Estimates for ideal, clean interfaces

film of rhombohedral Bi(0001) on 4H-CdBr₂(0001) [4H polytype] / ML-estimated r²SCAN+rVV10 (remark: this method failed a lab check: work of separation) / interfacial work of separation: 0.23 J/m^2
Pd(001) on ZnF₂(110) (rutile type) / ML-estimated r²SCAN+rVV10 (remark: this method failed a lab check: a work of adhesion's change between two substrates) / interfacial work of separation: 0.75 J/m^2